Surrogate-model predictions

cubic YB₁₂(100)/cubic MgAg(100) by estimated r2SCAN+rVV10 => work of separation W_sep 2.53 J/m²